Estimates from a network trained on simulations for known or invented materials

When Ba3Ag2 in P4/mbm is calculated with ML-r²SCAN, the imaginary part of the dielectric constant due to interband transitions at 2 eV is 8.1.
When Ni6AsGe in No. 161 is calculated with ML-r²SCAN, the imaginary part of the dielectric constant due to interband transitions at 2 eV is 20.4.
We ran ML-r²SCAN on La7YMg16Al8Ge4Pd28 in No. 123 and found that its imaginary part of the dielectric constant due to interband transitions at 2 eV is 10.9.
We ran ML-r²SCAN on Pb2InGe7 in P-4m2 and found that its imaginary part of the dielectric constant due to interband transitions at 2 eV is 23.5.
When ScTaMn4 in No. 160 is calculated with ML-r²SCAN, the imaginary part of the dielectric constant due to interband transitions at 2 eV is 25.5.
We ran ML-r²SCAN on SrNi2As4 in No. 70 and found that its imaginary part of the dielectric constant due to interband transitions at 2 eV is 15.8.
When Y4Zr16Bi15O5 in No. 87 is calculated with ML-r2SCAN+rVV10, the imaginary part of the dielectric constant due to interband transitions at 2 eV is 16.2.
When ScY2AlC in No. 123 is calculated with ML-r²SCAN, the imaginary part of the dielectric constant due to interband transitions at 2 eV is 17.6.
When Re6NiMgIn2 in R-3 is calculated with ML-r²SCAN, the imaginary part of the dielectric constant due to interband transitions at 2 eV is 26.8.
We ran ML-r²SCAN on Pd5ZnTi4 in No. 123 and found that its imaginary part of the dielectric constant due to interband transitions at 2 eV is 14.7.
When Sr2CaGa3Bi4 in No. 115 is calculated with ML-r2SCAN+rVV10, the imaginary part of the dielectric constant due to interband transitions at 2 eV is 17.7.
When TiCoNi2Sb4 in No. 123 is calculated with ML-r2SCAN+rVV10, the imaginary part of the dielectric constant due to interband transitions at 2 eV is 19.9.
We ran ML-r²SCAN on TmCoSi in No. 129 and found that its imaginary part of the dielectric constant due to interband transitions at 2 eV is 15.2.
When NbGaTi4 in P6322 is calculated with ML-r²SCAN, the imaginary part of the dielectric constant due to interband transitions at 2 eV is 26.0.
When Al2Pt6WAu3 in R-3m is calculated with ML-r²SCAN, the imaginary part of the dielectric constant due to interband transitions at 2 eV is 22.1.
We ran ML-r²SCAN on Ca4La4In10Ni in No. 139 and found that its imaginary part of the dielectric constant due to interband transitions at 2 eV is 20.9.
We ran ML-r²SCAN on Ba9La6Nb5Ag6Pt9 in No. 99 and found that its imaginary part of the dielectric constant due to interband transitions at 2 eV is 14.1.
We ran ML-r²SCAN on ordered CaY4In0.5Ga0.5 in No. 65 and found that its imaginary part of the dielectric constant due to interband transitions at 2 eV is 15.3.
We ran ML-r²SCAN on W2Re3C in No. 187 and found that its imaginary part of the dielectric constant due to interband transitions at 2 eV is 23.7.
We ran ML-r²SCAN on Zr2Au3Al in No. 69 and found that its imaginary part of the dielectric constant due to interband transitions at 2 eV is 23.6.
When HfAuMoGa in No. 216 is calculated with ML-r²SCAN, the imaginary part of the dielectric constant due to interband transitions at 2 eV is 19.1.
When La3Ga4Au2 in No. 12 is calculated with ML-r²SCAN, the imaginary part of the dielectric constant due to interband transitions at 2 eV is 17.9.
When ZnAl7 in No. 225 is calculated with ML-r²SCAN, the imaginary part of the dielectric constant due to interband transitions at 2 eV is 35.9.
When Ce3Co2Sn7 in No. 65 is calculated with ML-r²SCAN, the imaginary part of the dielectric constant due to interband transitions at 2 eV is 21.4.
We ran ML-r²SCAN on Yb4AsGa2 in No. 122 and found that its imaginary part of the dielectric constant due to interband transitions at 2 eV is 13.4.
We ran ML-r²SCAN on Ni6Rh5Cu in No. 65 and found that its imaginary part of the dielectric constant due to interband transitions at 2 eV is 26.9.
We ran ML-r²SCAN on SrPd3AgIn in No. 187 and found that its imaginary part of the dielectric constant due to interband transitions at 2 eV is 16.0.
When SrMoFeAs2 in I-4m2 is calculated with ML-r²SCAN, the imaginary part of the dielectric constant due to interband transitions at 2 eV is 12.4.
When Sr2CaZnAl in No. 123 is calculated with ML-r2SCAN+rVV10, the imaginary part of the dielectric constant due to interband transitions at 2 eV is 8.6.
When Sc3CoAg2 in No. 65 is calculated with ML-r²SCAN, the imaginary part of the dielectric constant due to interband transitions at 2 eV is 10.4.
We ran ML-r²SCAN on Ba4AlZn5Ga3As4 in No. 156 and found that its imaginary part of the dielectric constant due to interband transitions at 2 eV is 15.2.
We ran ML-r²SCAN on Y6PuPd4Au5 in No. 187 and found that its imaginary part of the dielectric constant due to interband transitions at 2 eV is 13.1.